Machine-learned estimates follow: all values approximate what the named method would give, and none is a calculation or measurement. Some random noise has been added.

Property: pair dissociation energy (energy needed to split the neutral pair into isolated neutral defects); system: W at an interstitial site and Na on the Ca sublattice side by side in CaF2; surrogate HSE06 value: 7.6 eV.
Modelling the nearest-neighbour pair of one C atom in place of a host Si atom and the Pt interstitial in zircon, ZrSiO4 with surrogate HSE06, one finds that the binding energy (energy released when two neutral defects form a neutral pair) is 2.2 eV.
Estimated complex binding energy (sum of the two neutral formation energies minus that of the neutral pair) for a single Be atom replacing Ge in the first coordination shell of the Ni_i defect in SiGe (surrogate HSE06): about 1.47 eV.
At the surrogate HSE06 level, the neutral-pair binding energy (positive when the pair is more stable than its separate neutral parts) for the F interstitial and the Ni_i defect on neighbouring sites in ZnSe (F-43m) is 1.61 eV.
What does surrogate HSE06 give for the neutral-pair binding energy (positive when the pair is more stable than its separate neutral parts) of the Be_Si substitutional defect in the first coordination shell of Re occupying one Si site in SiGe (F-43m)? 0.28 eV.
The table lists the surrogate HSE06 pair stabilization energy (energy saved by combining two neutral defects into a neutral complex) for Si occupying one O site in the first coordination shell of an extra Cr atom between lattice sites in SnO2 (P42/mnm) as 0.7 eV.
Surrogate HSE06 puts the pairwise binding energy for a defect pair in SiGe (F-43m) with interstitial Li next to an extra Ta atom between lattice sites (remark: all defects neutral) at 0.9 eV.
Checked the surrogate r2SCAN solute segregation energy (energy with the dopant at its preferred interface site less that with it in the semiconductor) for substitutional Be on the Ge site at the interface of Rh on Ge(110) (remark: an idealized interface) and got about -0.67 eV.
Surrogate r2SCAN | the W(110)/NaF(001) (rock salt structure) stack with 1.3e15 Mn atoms per square centimetre between the layers (remark: not checked against measurements) | work of separation | about 0.5 J/m²
For vanadium at an interstitial site and one Pd atom in an interstitial position on neighbouring sites in Si, we find the surrogate HSE06 defect binding energy (pair and separate parts all uncharged, positive means bound) to be 1.39 eV.
